Surrogate-model predictions

ZrO2, -6 state of Zn on Zr moving with a neighbouring V_Zr, tetragonal by ML-r2SCAN -> rate-limiting migration barrier 2.53 eV
3C-SiC, Ni_Si-V_Si pair [-2] by ML-predicted r2SCAN -> energy barrier for diffusion (excluding formation) 3.78 eV